Every entry in this file is a machine-learned estimate of what the listed functional would return, not a calculated or measured result. Some random noise has been added.

Density functional theory with ML-predicted HSE06 puts the E$_{bind}$ for neutral defects (positive if bound) for the nitrogen-palladium pair (N$_{\mathrm{O}}$–Pd$_{\mathrm{i}}$) in alpha-Al$_2$O$_3$ at 5.58 eV.
ML-predicted HSE06 puts the binding energy (positive if they attract) (between neutral defects) for Co on Ti's site next to Ru on Ti's site in tetragonal SrTiO3 (I4/mcm) at 0.4 eV.
Going by ML-predicted HSE06, the binding energy of the complex (isolated defects minus complex) for neutral defects for a defect pair of an As substitutional on O and a Cd substitutional on Al (As_O–Cd_Al) in corundum (Al₂O₃) should be about 1.7 eV.
For reference, the ML-predicted HSE06 neutral-pair binding energy (positive when the pair is more stable than its separate neutral parts) for the 1NN complex of Sb occupying one Mo site with a single vanadium adatom in single-layer MoTe2 is 2.57 eV.
Q: What is the ML-predicted HSE06 pair binding energy (energy of the isolated neutral defects minus that of the neutral pair) for single-layer MoSe2 containing an added Pd atom on top of the layer and an adsorbed Ni atom as nearest neighbours? A: 1.4 eV.
